Predictions of a model fitted to DFT for known or invented materials (not first-principles results)

With ML-r²SCAN+rVV10, we obtain for amorphous B50N22Si20H8 at 2.636 g/cm³ (remark: a learned potential made the glass) a Young's modulus of elasticity of 252 GPa.
Calculations on melt-quenched amorphous Te-Ag-Sn (10 at.% Ag and 6 at.% Sn, balance Te) with ML-r²SCAN+rVV10 (remark: a learned potential made the glass) yield a Young's modulus of elasticity of 24.6 GPa.
Calculations on melt-quenched amorphous hafnium sodium oxide (Hf0.53Na0.47O1.295) with ML-r²SCAN+rVV10 (remark: a learned potential made the glass) yield a Young's modulus of elasticity of 85 GPa.
With ML-r²SCAN+rVV10, we obtain for amorphous Ta47Te42Bi11 oxide (remark: a learned potential made the glass) a Young's modulus of elasticity of 64 GPa.